Surrogate-model predictions.

[an ML model of the study of adsorption in HSE06 (starting from r2SCAN+rVV10's structures)] orthorhombic ZnIn2Te2S2 in Cccm, (011) surface plane: energy of sulfur adsorption with the Heyd–Scuseria–Ernzerhof (HSE06) functional = 0.3 eV
[ML-r2SCAN on a learned potential's paths] Sr3Mo2O9 in C2/c, Sr migration by the vacancy mechanism, charge: 2, path: the easiest: diffusion energy barrier = 1.0 eV